{"formula": "orthorhombic InGa2N3", "sg": "Imma", "case": "(1 2 0) slab, from the bulk band edges", "xc": "ML-HSE", "ionization energy [eV]": 5.83}
{"formula": "hexagonal LiAs4O6(N3)", "sg": "P6/mmm", "case": "(11-20) slab, from the bulk band edges", "xc": "ML-r²SCAN", "ionization energy [eV]": 5.49}
{"formula": "K3MgH5", "sg": "I4/mcm", "case": "(101) surface, from the bulk band edges", "xc": "ML-r²SCAN", "ionization energy [eV]": 4.52}
{"formula": "monoclinic C13H19NO2", "sg": "Cc", "case": "(1 1 0) slab, from the bulk band edges", "xc": "ML-r²SCAN", "ionization energy [eV]": 5.45}
{"formula": "rhombohedral K3In2Cl9", "sg": "R-3c", "case": "(0001) slab, from the bulk band edges", "xc": "ML-r²SCAN+rVV10", "ionization energy [eV]": 7.52}
{"formula": "monoclinic TbSCl", "sg": "P21/c", "case": "(0 0 1) slab, from the bulk band edges", "xc": "ML-r²SCAN+rVV10", "remark": "4f levels left out", "ionization energy [eV]": 7.07}
{"formula": "orthorhombic NaHgAs", "sg": "Fddd", "case": "(0 0 1) slab, from the bulk band edges", "xc": "ML-HSE", "ionization energy [eV]": 3.99}
{"formula": "K2TiO2Te", "sg": "Cmcm", "case": "(011) surface, from the bulk band edges", "xc": "ML-HSE", "ionization energy [eV]": 4.51}
{"formula": "cubic MgCoMo4O8", "sg": "F-43m", "case": "(1 0 0) slab, from the bulk band edges", "xc": "ML-HSE", "ionization energy [eV]": 4.99}
{"formula": "tetragonal LiZnAs", "sg": "P4/nmm", "case": "(1 0 1) slab, from the bulk band edges", "xc": "ML-HSE", "ionization energy [eV]": 3.64}
{"formula": "monoclinic NaSr4Sb3O12", "sg": "P21/c", "case": "(0 1 1) slab, from the bulk band edges", "xc": "ML-HSE", "ionization energy [eV]": 5.78}
{"formula": "orthorhombic LaTi3O6", "sg": "P212121", "case": "(1 2 0) slab, from the bulk band edges", "xc": "ML-HSE", "ionization energy [eV]": 3.71}
{"formula": "Rb2PdF4", "sg": "Cmce", "case": "(110) surface, from the bulk band edges", "xc": "ML-r²SCAN", "ionization energy [eV]": 4.73}
{"formula": "Sm2Mg2O5", "sg": "C2/c", "case": "(110) surface, from the bulk band edges", "xc": "ML-r²SCAN+U", "remark": "4f levels left out", "ionization energy [eV]": 5.13}
{"formula": "tetragonal SrLa2Pd3S4", "sg": "I-42d", "case": "(2 1 3) slab, from the bulk band edges", "xc": "ML-r²SCAN+rVV10", "ionization energy [eV]": 4.13}
{"formula": "tetragonal SrAgSF", "sg": "P4/nmm", "case": "(0 0 1) slab, from the bulk band edges", "xc": "ML-HSE", "ionization energy [eV]": 5.73}
{"formula": "tetragonal SrCrAmO4", "sg": "I4mm", "case": "(1 0 0) slab, from the bulk band edges", "xc": "ML-HSE", "ionization energy [eV]": 4.08}
{"formula": "monoclinic Al2Te2S", "sg": "P21/c", "case": "(0 1 0) slab, from the bulk band edges", "xc": "ML-r²SCAN+rVV10", "ionization energy [eV]": 5.95}
{"formula": "rhombohedral GaThTe3", "sg": "R-3", "case": "(0001) slab, from the bulk band edges", "xc": "ML-r²SCAN+rVV10", "ionization energy [eV]": 5.53}
{"formula": "orthorhombic NaSrAsS4", "sg": "Ama2", "case": "(1 1 0) slab, from the bulk band edges", "xc": "ML-r²SCAN", "ionization energy [eV]": 6.28}
{"formula": "triclinic CsNbO3", "sg": "P-1", "case": "(0 1 -1) slab, from the bulk band edges", "xc": "ML-r²SCAN", "ionization energy [eV]": 4.60}
{"formula": "trigonal PbKAlF6", "sg": "P3m1", "case": "(11-20) slab, from the bulk band edges", "xc": "ML-r²SCAN", "ionization energy [eV]": 8.10}
{"formula": "cubic GaF3", "sg": "Pm-3m", "case": "(2 2 1) slab, from the bulk band edges", "xc": "ML-HSE", "ionization energy [eV]": 12.06}
{"formula": "RbKV2O6", "sg": "C2/c", "case": "(100) surface, from the bulk band edges", "xc": "ML-r²SCAN", "ionization energy [eV]": 5.91}
{"formula": "trigonal Pt4Hf3S14", "sg": "P-3", "case": "(01-11) slab, from the bulk band edges", "xc": "ML-HSE", "ionization energy [eV]": 6.42}
{"formula": "rhombohedral Ba3LaCoS6", "sg": "R-3c", "case": "(11-20) slab, from the bulk band edges", "xc": "ML-r²SCAN+U", "ionization energy [eV]": 3.65}
{"formula": "AcRhO3", "sg": "Pnma", "case": "(010) surface, from the bulk band edges", "xc": "ML-r²SCAN", "ionization energy [eV]": 5.23}
{"formula": "monoclinic ZrPtS4", "sg": "C2/m", "case": "(1 0 0) slab, from the bulk band edges", "xc": "ML-HSE", "ionization energy [eV]": 6.60}
{"formula": "monoclinic BaAg2SiTeS3", "sg": "Cm", "case": "(1 3 2) slab, from the bulk band edges", "xc": "ML-r²SCAN", "ionization energy [eV]": 4.71}
{"formula": "Mg2Mn(NO4)2", "sg": "P21/c", "case": "(13-1) surface, from the bulk band edges", "xc": "ML-HSE", "ionization energy [eV]": 7.73}
{"formula": "SrSc2O4", "sg": "Pnma", "case": "(001) surface, from the bulk band edges", "xc": "ML-HSE", "ionization energy [eV]": 6.42}